Predictions of a model fitted to DFT for real and hypothetical materials.

compound  space group  method  luminous transmittance T_lum for a 10 nm thin film [%]
WZnPt2  Pmmm  ML-r²SCAN  18
ORh2In2  P4/nmm  ML-r²SCAN  32
Ni3Ga  Imm2  ML-r²SCAN  27
YV2Al20  Fd-3m  ML-r²SCAN  15
Mn4Al2Ga3Ni2Ru2  F-43m  ML-r²SCAN  25
Cu2ZrRh3  Cmmm  ML-r²SCAN  18
ScVIr3Pd3  P1  ML-r²SCAN  12
Ta4CoB  P4/mcc  ML-r²SCAN  18
Ti3Ge2Ga3  P-62m  ML-r²SCAN  21
ScPdP  P6_3mc  ML-r²SCAN  22
SrMg3Si2  Pnma  ML-r²SCAN  14
InSi4Pd3F  Cmc21  ML-r²SCAN  23
Nd7Pd10AuO27  P6/mmm  ML-r²SCAN  55
Mg5In5NiSnAu2  P4/mmm  ML-r²SCAN  19
Sm8Y4Pd3Rh3  Pmmm  ML-r²SCAN  28
Ta4Co5NiP3  Pmm2  ML-r²SCAN  18
Sc3In12B3SbRh  Cmmm  ML-r²SCAN  17
Ca4PtGa3  Pmm2  ML-r²SCAN  38
Hg8Te7S  Immm  ML-r2SCAN+rVV10  31
Al8Si2B  P3  ML-r²SCAN  8.6
Ti3Pd2Au  P4/mmm  ML-r²SCAN  31
YNi2Ge2  I4/mmm  ML-r²SCAN  41
LaPtBCa  P3m1  ML-r²SCAN  46
Ti3Cu3Ga2  Pmmm  ML-r²SCAN  28